Approximate values from a learned model for materials that may not exist (not calculations).

With ML-r2SCAN, we obtain for Ti6AlIr5 (space group Cmmm) an estimated electronic band gap of 0.00 eV.
With ML-r2SCAN, we obtain for La3Sc10Al10Ag3 (space group Pmna) an estimated electronic band gap of 0.00 eV.
Calculations on the interface between Re(0001) and Al-terminated AlB2(10−14) (aluminium diboride structure) with ML-r2SCAN+rVV10 (remark: this method failed a lab check) yield a work of separation (WoS) of 3.76 J/m².
With ML-r2SCAN, we obtain for Ba3Sr4Ca2Mo3N12 (space group P-1) an effective mass of electrons of 1.50 m0.
With ML-HSE06 + spin-orbit coupling, we obtain for the In0.25Ga0.75As0.125P0.875–AlAs1−xSbx (x = 0.9375) heterointerface grown on GaSb(001) (remark: this method failed a lab check) a valence band offset ΔE_v (positive if lower in the second layer) of -0.05 eV.
Calculations on Ta2InGaF12 (space group P-1) with ML-HSE06 yield an optical permittivity ε_opt of 2.49.
With ML-r2SCAN, we obtain for La4YSe5 (space group I4/mmm) a formation energy of -2.19 eV/atom.
Calculations on a neutral v_Cu center in Ir2CuZn (space group C2/m) (Cu-rich) with ML-r2SCAN yield a defect formation enthalpy ΔH_f of 1.22 eV.
Calculations on Ir-doped Au at 750 K with ML-r2SCAN yield a GB segregation free energy of -0.06 eV.
Calculations on CrCo4Ge3N8 (space group P-4m2) with ML-r2SCAN yield an estimated electronic band gap of 0.00 eV.
With ML-r2SCAN+rVV10, we obtain for Zn2Cd4Te3Se2S (space group P2_12_12_1) a bulk elastic modulus of 51.4 GPa.
Calculations on the I4/mmm In(101)/Fd-3m ZnAl2O4(110) interface with ML-r2SCAN+rVV10 with HSE06 band edges (remark: this method failed a lab check) yield a Φ_Bn of 2.19 eV.